Crystal, Space group, Case, Method, Remark, Result
monoclinic C14H12N2O6, "P2_1/c, no. 14", Ni atom occupying a H lattice site (Ni_H), ML-r2SCAN with HSE06 band edges, further charges may be stable, transition level above valence band (0/-1) 2.80 eV
tetragonal B1 Ba2 Ca1 N3, "P4/mmm, no. 123", -, ML-HSE06, -, electronic permittivity 4.99
LaFeZnAl2, P4/mmm, -, ML-r²SCAN, -, shear modulus 51 GPa
a-Si0.94Sc0.05Ti0.01O1.029N0.631, -, -, ML-r²SCAN, a learned potential made the glass, formation energy -2.14 eV/atom
pseudo-scheelite CsReO4, -, -, ML-r²SCAN, without LO-TO splitting, top optical phonon 1001 cm⁻¹
a-Ge35Si11S54, -, -, ML-r2SCAN+rVV10, a learned potential made the glass, Young's modulus 26.5 GPa
a-SiO2/a-HfO2 (oxide layer: 75% Ag + 25% Sc), -, -, ML-r²SCAN, a learned potential made the glass; this method failed a lab check; the HfO2 is largely crystalline, threshold shift -0.853 V
hexagonal Au1 In1 (10-10), "P6_3/mmc, no. 194", -, ML-r²SCAN, -, adsorption energy of S by r2SCAN -0.28 eV
Ga9Al3O17, R3m, -, ML-r²SCAN, -, estimated band gap 2.87 eV
hexagonal Ba1 O6 Ta2, "P6_3/mcm, no. 193", -, ML-r²SCAN, -, mean electron mass 2.44 electron masses
P6_3/mmc MoTe2(0001) covered by I-42d ZnSnP2(110), -, -, ML-r2SCAN+rVV10, this method failed a lab check, work of separation 0.28 J/m²
tetragonal Ba1 Bi2 Cd1, "I4/mmm, no. 139", -, ML-r²SCAN, -, bulk modulus 33.6 GPa